Output of a DFT surrogate for materials that may not exist

crystal, symmetry, system, functional, remark, result
monoclinic Na2CrSbS4, "C2, #5", -, ML-r2SCAN, -, static dielectric constant 21.7
amorphous As9Ti91, -, -, ML-r²SCAN with HSE06's shift, a learned potential made the glass; this method failed a lab check, predicted Tauc gap 2.89 eV
rhombohedral GdZn3GaO6, "R3m, #160", (0001) surface, ML-r2SCAN, -, surface energy 1.20 J/m²
1L MoTe2 on a Zr(10-10) electrode, -, -, ML-r²SCAN+rVV10, -, unrelaxed work of separation 1.80 J/m²